Neural-network predictions.

[ML-DFT-r2SCAN] Sc4Rh2Si (space group #166): ħω_p,min = 2.53 eV
[ML-r²SCAN+rVV10] Fm-3m NaCl(100) on I4/mcm SrS2(112): shortest interatomic distance across the interface = 2.84 Å